# ML estimates for real and hypothetical materials

Within ML-r²SCAN with HSE06 band edges, a zinc-on-vanadium antisite defect (Zn_{V}) in Sr11ZnV24O72 (space group No. 6) (remark: further charges may be stable) is found to have a (-/0) acceptor level above the valence band of 2.29 eV.
A vacancy on the carbon sublattice (V_{C}) in C18H12 (space group No. 14) was studied in ML-r²SCAN with HSE06 band edges (remark: further charges may be stable), where its (-/0) acceptor level above the valence band equals 2.73 eV.
Interstitial Br in MgAu2Br8 (space group P21/c) was studied in ML-r²SCAN with HSE06 band edges (remark: further charges may be stable), where its (-/0) acceptor level above the valence band equals 1.60 eV.
Cadmium replacing copper (Cd_{Cu}) in Cu2GaBS4 (space group No. 82) was studied in ML-DD-RSH-CAM (remark: further charges may be stable), where its (-/0) acceptor level above the valence band equals 3.16 eV.
Within ML-r²SCAN with HSE06 band edges, a nitrogen-on-molybdenum antisite defect (N_{Mo}) in Ca3MoN4 (space group No. 12) (remark: further charges may be stable) is found to have a (-/0) acceptor level above the valence band of 2.07 eV.
Within ML-r²SCAN+rVV10 with HSE06 band edges, manganese replacing gallium (Mn_{Ga}) in Ga4GeSb2Te (space group No. 121) (remark: further charges may be stable) is found to have a (-/0) acceptor level above the valence band of 0.14 eV.
A vacancy on the nitrogen sublattice (V_{N}) in K2CN2 (space group No. 12) was studied in ML-r²SCAN with HSE06 band edges (remark: further charges may be stable), where its (-/0) acceptor level above the valence band equals 4.31 eV.
Silver replacing germanium (Ag_{Ge}) in Cu2ZnGeS4 (space group No. 31) was studied in ML-r²SCAN with HSE06 band edges (remark: further charges may be stable), where its (-/0) acceptor level above the valence band equals 0.40 eV.
Within ML-DD-RSH-CAM, sodium replacing strontium (Na_{Sr}) in SrSn(PO4)2 (space group No. 15) (remark: further charges may be stable) is found to have a (-/0) acceptor level above the valence band of 2.54 eV.
Co on Mg's site in MgAl2O4 (space group Cmcm) was studied in ML-DFT-HSE06 (remark: further charges may be stable), where its (-/0) acceptor level above the valence band equals 5.60 eV.
Within ML-r²SCAN with HSE06 band edges, fluorine replacing sulfur (F_{S}) in AgPS (space group No. 62) (remark: further charges may be stable) is found to have a (-/0) acceptor level above the valence band of 0.49 eV.
Nitrogen replacing tellurium (N_{Te}) in Li3AlTe3 (space group No. 62) was studied in ML-r²SCAN with HSE06 band edges (remark: further charges may be stable), where its (-/0) acceptor level above the valence band equals 0.53 eV.
Within ML-r²SCAN with HSE06 band edges, a vacancy on the manganese sublattice (V_{Mn}) in Ba3Sr3Ca10Mn16O48 (space group No. 9) (remark: further charges may be stable) is found to have a (-/0) acceptor level above the valence band of 0.97 eV.
Within ML-r²SCAN with HSE06 band edges, a copper-on-magnesium antisite defect (Cu_{Mg}) in MgCuAs (space group No. 62) (remark: further charges may be stable) is found to have a (-/0) acceptor level above the valence band of 0.00 eV.
Lithium replacing cadmium (Li_{Cd}) in CdTe (space group No. 186) was studied in ML-r²SCAN+rVV10 with HSE06 band edges (remark: further charges may be stable), where its (-/0) acceptor level above the valence band equals 0.07 eV.
Within ML-r²SCAN+rVV10 with HSE06 band edges, nitrogen replacing sulfur (N_{S}) in Cu2HgSiTe3S (space group No. 8) (remark: further charges may be stable) is found to have a (-/0) acceptor level above the valence band of 0.01 eV.